scandium osmium oxide (Sc<sub>6</sub>OsO<sub>12</sub>) in No. 148 | ML-r2SCAN and HSE06 | ionic permittivity 19.9
Sn<sub>2</sub>UO<sub>2</sub>(BO<sub>3</sub>) in No. 63 | ML-r2SCAN+U and HSE06 | ionic permittivity 15.5
C<sub>4</sub>H<sub>6</sub>N<sub>4</sub>O<sub>7</sub> in No. 2 | ML-r2SCAN | ionic permittivity 1.51
KIn3S5 in R32 | ML-r2SCAN and r2SCAN+rVV10 | ionic permittivity 6.6
magnesium thulium oxide (MgTm<sub>2</sub>O<sub>4</sub>) in No. 91 | ML-r2SCAN | ionic permittivity 8.3
Ag(AsF<sub>3</sub>)<sub>2</sub>(AsF<sub>6</sub>)<sub>2</sub> in No. 14 | ML-r2SCAN+U+rVV10 and HSE06 | ionic permittivity 3.05
TiOCl in No. 59 | ML-r2SCAN+U+rVV10 and HSE06 | ionic permittivity 6.0
Li3ScInAsP10 in P-1 | ML-r2SCAN and r2SCAN+rVV10 | ionic permittivity 4.9